{"formula": "SrTiO3/Sr0.5Pb0.5HfO3 on PbZrO3(001)", "xc": "an ML model of a dielectric-dependent hybrid + SOC", "remark": "this method failed a lab check", "hole barrier from the first layer into the second [eV]": -0.25}